# Values estimated by a neural network for known or invented materials

| formula | symmetry | system | method | remark | E$_{form}$ at the VBM (q = +1) [eV] |
|---|---|---|---|---|---|
| ordered Mg$_{0.5}$Cd$_{0.5}$Te$_{0.25}$Se$_{0.75}$ | C2 | Ni substituting for Mg (Ni$_\text{Mg}$), in the growth regime where the defect forms most readily | ML-r2SCAN+rVV10 with HSE06 band edges | further charges may be stable | 0.29 |
| Ba2BiSbO6 | R-3 | Si on Sb's site, in the growth that favours it most | ML-r2SCAN with HSE06 band edges | further charges may be stable | 2.85 |
| SrCaSi | Pnma | P on Si's site, in the growth that favours it most | ML-r2SCAN with HSE06 band edges | further charges may be stable | -0.49 |
| Mg$_{2}$AsF | I4$_{1}$/amd | F vacancy (V$_\text{F}$), in the growth regime where the defect forms most readily | ML-r2SCAN with HSE06 band edges | further charges may be stable | -0.74 |
| dicalcium germanide (Ca$_{2}$Ge) | Fm$\bar{3}$m | Li substituting for Ca (Li$_\text{Ca}$), in the growth regime where the defect forms most readily | ML-r2SCAN with HSE06 band edges | further charges may be stable | 1.15 |
| Sb$_{6}$O$_{13}$(SO$_{3}$)$_{2}$ | P6$_{3}$/m | O vacancy (V$_\text{O}$), in the growth regime where the defect forms most readily | ML-r2SCAN+rVV10 with HSE06 band edges | further charges may be stable | -0.49 |
| Ag$_{2}$CdSnSeS$_{3}$ | Cm | N substituting for S (N$_\text{S}$), in the growth regime where the defect forms most readily | ML-r2SCAN+rVV10 with HSE06 band edges | further charges may be stable | 4.16 |
| VSe3 | P21/c | F on Se's site, in the growth that favours it most | ML-r2SCAN+rVV10 with HSE06 band edges | further charges may be stable | 1.02 |
| SrCuSb | P6$_{3}$/mmc | Ni substituting for Cu (Ni$_\text{Cu}$), in the growth regime where the defect forms most readily | ML-r2SCAN+rVV10 with HSE06 band edges | further charges may be stable | 0.96 |
| Bi$_{12}$SnO$_{20}$ | I23 | In substituting for Bi (In$_\text{Bi}$), in the growth regime where the defect forms most readily | ML-r2SCAN with HSE06 band edges | further charges may be stable | 0.39 |
| Ga$_{2}$SiS | I$\bar{4}$2d | F substituting for S (F$_\text{S}$), in the growth regime where the defect forms most readily | ML-r2SCAN with HSE06 band edges | further charges may be stable | 0.70 |
| epsilon-indium sulphide | - | Mg substituting for In (Mg$_\text{In}$), in the growth regime where the defect forms most readily | ML-r2SCAN with HSE06 band edges | further charges may be stable | 0.93 |
| ordered Hf$_{0.875}$Zr$_{0.125}$O$_{2}$ | P$\bar{1}$ | Ta substituting for Zr (Ta$_\text{Zr}$), in the growth regime where the defect forms most readily | ML-r2SCAN with HSE06 band edges | further charges may be stable | -3.49 |
| gallium trifluoride (GaF$_{3}$) | R$\bar{3}$c | C substituting for F (C$_\text{F}$), in the growth regime where the defect forms most readily | ML-r2SCAN with HSE06 band edges | further charges may be stable | 0.37 |
| Y$_{2}$OS$_{2}$ | P2$_{1}$/c | N substituting for S (N$_\text{S}$), in the growth regime where the defect forms most readily | ML-r2SCAN with HSE06 band edges | further charges may be stable | 1.10 |
| Zn2TaN3 | Cmc21 | interstitial H, in the growth that favours it most | ML-r2SCAN with HSE06 band edges | further charges may be stable | -0.78 |
| YCaAlO4 | Imma | interstitial H, in the growth that favours it most | ML-r2SCAN+rVV10 with HSE06 band edges | further charges may be stable | -1.67 |
| TiO2 | P21/c | Ti vacancy, in the growth that favours it most | ML-r2SCAN with HSE06 band edges | further charges may be stable | 4.85 |
| ordered ZnGe$_{0.5}$Sn$_{0.5}$P$_{2}$ | I$\bar{4}$ | vanadium substituting for Zn, in the growth regime where the defect forms most readily | ML-r2SCAN with HSE06 band edges | further charges may be stable | 0.73 |
| SrGe2P2 | P42mc | S on P's site, in the growth that favours it most | ML-r2SCAN with HSE06 band edges | further charges may be stable | 0.97 |
| Ga2Se3 | Cc | Si on Ga's site, in the growth that favours it most | ML-r2SCAN with HSE06 band edges | further charges may be stable | -0.26 |
| gallium(III) arsenide (GaAs) | P6$_{3}$mc | Sn substituting for Ga (Sn$_\text{Ga}$), in the growth regime where the defect forms most readily | ML-r2SCAN+rVV10 with HSE06 band edges | further charges may be stable | -0.26 |
| Sb2S6O21 | P-1 | Te on Sb's site, in the growth that favours it most | ML-r2SCAN+rVV10 with HSE06 band edges | further charges may be stable | -1.99 |
| beryllium sulphide (BeS) | F$\bar{4}$3m | Be-on-S antisite defect (Be$_\text{S}$), in the growth regime where the defect forms most readily | ML-r2SCAN with HSE06 band edges | further charges may be stable | 1.71 |